Estimated by a model fitted to DFT

{"formula": "diamond cubic Si", "sg": "Fd-3m", "case": "Bi on Si's site next to interstitial vanadium (V, which isn't a vacancy)", "xc": "surrogate HSE", "complex binding energy for neutral pair from neutral constituents (energy released on pairing) [eV]": 0.55}
{"formula": "4H-SiC", "case": "substitutional Sb on the C site adjacent to the N interstitial", "xc": "estimated HSE", "complex binding energy for neutral pair from neutral constituents (energy released on pairing) [eV]": 1.63}
{"formula": "wurtzite GaN", "sg": "P63mc", "case": "Cl on N's site next to Ti on Ga's site", "xc": "estimated HSE", "complex binding energy for Fermi level at the conduction band minimum (energy released on pairing) [eV]": 0.54}
{"formula": "baddeleyite-type HfO2", "case": "substitutional Ba on the Hf site adjacent to substitutional Mo on the Hf site", "xc": "surrogate HSE", "remark": "shallow levels aren't counted", "ε(2+/+) − Ev [eV]": 0.87}
{"formula": "BN", "sg": "F-43m", "case": "substitutional Na on the B site adjacent to the Fe interstitial", "xc": "ML-predicted HSE", "complex binding energy for (Na_B-Fe_i)^2+ formed from Na_B^0 + Fe_i^2+ (energy released on pairing) [eV]": 2.09}
{"formula": "sapphire (Al2O3)", "case": "substitutional La on the Al site adjacent to the Cl interstitial", "xc": "ML-predicted HSE", "remark": "shallow levels aren't counted", "ε(3+/2+) − Ev [eV]": 0.16}
{"formula": "monoclinic ZrO2", "sg": "P2_1/c", "case": "substitutional Cl on the O site adjacent to substitutional I on the O site", "xc": "surrogate HSE", "complex binding energy for (Cl_O-I_O)^6+ formed from Cl_O^3+ + I_O^3+ (energy released on pairing) [eV]": -0.44}
{"formula": "HfSiO4", "sg": "I4_1/amd", "case": "substitutional F on the O site adjacent to substitutional Te on the O site", "xc": "estimated HSE", "remark": "shallow levels aren't counted", "ε(3+/+) − Ev [eV]": 1.47}
{"formula": "ordered Hf0.5Zr0.5O2", "sg": "Pc", "case": "substitutional Cd on the Zr site adjacent to substitutional P on the O site, alloy in an ordered configuration", "xc": "surrogate HSE", "complex binding energy for (Cd_Zr-P_O)^- formed from Cd_Zr^2- + P_O^+ (energy released on pairing) [eV]": 1.12}
{"formula": "AlN", "case": "substitutional As on the N site adjacent to substitutional Mg on the Al site", "xc": "ML-estimated HSE", "complex binding energy for (As_N-Mg_Al)^- formed from As_N^0 + Mg_Al^- (energy released on pairing) [eV]": -0.12}
{"formula": "α-quartz SiO2", "sg": "P3_221", "case": "O vacancy defect adjacent to the Na interstitial", "xc": "ML-estimated HSE", "remark": "shallow levels aren't counted", "ε(3+/+) − Ev [eV]": 1.65}
{"formula": "InGaZnO4", "sg": "P2/m", "case": "N on O's site next to interstitial Cr, an ordered alloy", "xc": "ML-HSE", "complex binding energy for neutral pair from neutral constituents (energy released on pairing) [eV]": 1.57}